Output of a DFT surrogate (not simulated directly):

We ran ML-r2SCAN meta-GGA on dilute-limit Sn incorporation in α-Al and found that its heat of solution from its element is 1.14 eV.
When a dilute Sr solute in Cr [Im-3m] is calculated with ML-r2SCAN meta-GGA, the heat of solution from its element is 5.48 eV.